Estimates for ideal, clean interfaces

- hexagonal TaSi2(10-10)/trigonal Ho2O2Se(0001) interface: surrogate r2SCAN+rVV10 (remark: this method failed a lab check: work of separation) work of separation 1.71 J m-2
- cubic Al(111)/trigonal Li2ZrF6(10-10) interface: surrogate r2SCAN+rVV10 (remark: this method failed a lab check: work of separation) work of separation 0.18 J m-2
- orthorhombic Cu2GeTe3(101)/cubic Pb(111) interface: surrogate r2SCAN+rVV10 work of separation 0.94 J m-2
- cubic PdAs2(110)/cubic CuI(110) interface: surrogate r2SCAN+rVV10 (remark: this method failed a lab check: work of separation) work of separation 0.93 J m-2
- cubic ZrC(100)/tetragonal Ti5Si4(101) interface: surrogate r2SCAN+rVV10 work of separation 2.56 J m-2
- rhombohedral SrNiF6(11-20)/tetragonal Bi2MgO6(110) interface: surrogate r2SCAN+rVV10 work of separation 0.44 J m-2
- F-43m AlSb(100) on R-3m CuAlO2(11-20): surrogate r2SCAN+rVV10 work of separation 1.15 J m-2
- tetragonal TiAl3(101)/hexagonal Hf(10-11) interface: surrogate r2SCAN+rVV10 work of separation 3.49 J m-2